{"compound": "Eu2UReGe3", "space_group": "Pnma", "system": "(001)-oriented surface", "method": "ML-r²SCAN", "vacuum work function [eV]": 2.8}
{"compound": "Mg24Zn4CrNb3O32", "space_group": "C2/m", "method": "ML-r2SCAN+U", "modulus of rigidity (G) [GPa]": 110}
{"compound": "TiRhGa", "space_group": "Pnma", "method": "ML-r²SCAN", "ρ(300 K) [μΩ-cm]": 78}
{"compound": "Mn7Te2W2O18", "space_group": "C2/c", "method": "ML-HSE06", "estimated bandgap [eV]": 2.7}
{"compound": "Pd3Sn deposited on diamond(111)", "method": "ML-r2SCAN with HSE06 band edges", "remark": "this method failed a lab check", "n-type SBH [eV]": 4.1}
{"compound": "RaBaAlNbO6", "space_group": "F-43m", "system": "(111)-oriented surface", "method": "ML-r²SCAN", "surface formation energy [J m⁻²]": 1.3}
{"compound": "PtSi2O6", "space_group": "P-1", "method": "ML-r²SCAN", "enthalpy of formation [eV atom⁻¹]": -2.1}
{"compound": "ZnMoW2F20", "space_group": "P-1", "system": "calculated at 300 K", "method": "ML-r2SCAN+U", "isotope-pure lattice thermal conductivity (LTC) [W m⁻¹ K⁻¹]": 0.7}
{"compound": "Ag2CuTaTe4", "space_group": "P-42m", "method": "ML-r²SCAN", "bulk modulus B0 [GPa]": 22}
{"compound": "YMn3Bi2S3O18", "space_group": "P1", "method": "ML-r2SCAN+U", "enthalpy of formation [eV atom⁻¹]": -2.0}
{"compound": "a-S-Ge (18 at.% Ge, balance S)", "method": "an ML model of a learned potential", "mass density ρm [g/cc]": 2.2}
{"compound": "Mn3O2(GaO3)", "space_group": "Pbam", "method": "ML-r2SCAN+U", "effective mass of holes [m₀]": 4}